ML-r²SCAN predicts that Ca12HfMg10Sc (Immm) has a stiffness coefficient c13 of 18 GPa.